Predictions of a model fitted to DFT for real and hypothetical materials (not first-principles results)

rhombohedral Ti$_{2}$O$_{3}$ (0001) on a cubic SrO (100) substrate by ML-r²SCAN+rVV10 (remark: this method failed a lab check) → work of separation per unit area 1.6 J/m2
orthorhombic SiSe$_{2}$ (100) on a tetragonal TiAl (101) substrate by ML-r²SCAN+rVV10 (remark: this method failed a lab check) → work of separation per unit area 1.2 J/m2
trigonal TiTe$_{2}$ (0001) on a tetragonal ZnP$_{2}$ (001) substrate by ML-r²SCAN+rVV10 (remark: this method failed a lab check) → work of separation per unit area 0.4 J/m2
Pnma ScAlO3(100) on P3221 SiO2(10-11), fit 2 by ML-r²SCAN+rVV10 (remark: this method failed a lab check) → work of separation per unit area 2.8 J/m2
Fd-3m ZnAl2S4(111) on P63/mmc Cr2AlN(0001) by ML-r²SCAN+rVV10 (remark: this method failed a lab check) → work of separation per unit area 2.5 J/m2
hexagonal GdInO$_{3}$ (11$\bar{2}$0) on a rhombohedral CdCN$_{2}$ (11$\bar{2}$0) substrate by ML-r²SCAN+rVV10 (remark: this method failed a lab check) → work of separation per unit area 1.0 J/m2
cubic FeRh (110) on an orthorhombic W$_{2}$C (101) substrate by ML-r²SCAN+rVV10 (remark: this method failed a lab check) → work of separation per unit area 4.4 J/m2
Pm-3m MgAu(100) on Cmc21 Bi2GeO5(100) by ML-r²SCAN+rVV10 (remark: this method failed a lab check) → work of separation per unit area 2.2 J/m2
Pnma YF3(010) on I4/mmm WSi2(110) by ML-r²SCAN+rVV10 (remark: this method failed a lab check) → work of separation per unit area 0.7 J/m2
trigonal HfS$_{2}$ (0001) on an orthorhombic Ta$_{3}$N$_{5}$ (110) substrate by ML-r²SCAN+rVV10 (remark: this method failed a lab check) → work of separation per unit area 0.4 J/m2
Ia-3 Sc2O3(100) on P213 RuSi(100) by ML-r²SCAN+rVV10 (remark: this method failed a lab check) → work of separation per unit area 1.7 J/m2
cubic Rb$_{2}$O (100) on a cubic TiN (100) substrate by ML-r²SCAN+rVV10 (remark: this method failed a lab check) → work of separation per unit area 0.3 J/m2
P21212 Pd7Se4(010) on P42/mnm Ti2N(210) by ML-r²SCAN+rVV10 (remark: this method failed a lab check) → work of separation per unit area 3.9 J/m2
cubic CdSe (110) on a trigonal SrSb$_{2}$O$_{6}$ (10$\bar{1}$1) substrate, fit 2 by ML-r²SCAN+rVV10 (remark: this method failed a lab check) → work of separation per unit area 0.6 J/m2
hexagonal Ti (10$\bar{1}$0) on a hexagonal Ru (0001) substrate, fit 2 by ML-r²SCAN+rVV10 (remark: this method failed a lab check) → work of separation per unit area 5.5 J/m2
rhombohedral Bi (0001) on an orthorhombic RbO (011) substrate by ML-r²SCAN+rVV10 (remark: this method failed a lab check) → work of separation per unit area 0.3 J/m2